Properties predicted by machine learning for known or invented materials (not simulated directly)

AuGaV(1 1 1) slab in P4/nmm, No. 129 | ML-r2SCAN | electron work function 4.37 eV